Compound; Symmetry; Theory; m_h* [m₀]
monoclinic KLiThBi₃Se₃S₅; Pc, #7; ML-r2SCAN+rVV10; 0.92
triclinic ordered Mg₀.₅Hg₀.₅AgRuF₆; P1̄, #2; ML-r²SCAN; 12.8
NaHgPd2F6; R3; ML-r²SCAN; 7.1
KCdNiCl6; C2; ML-r2SCAN+U+rVV10; 8.0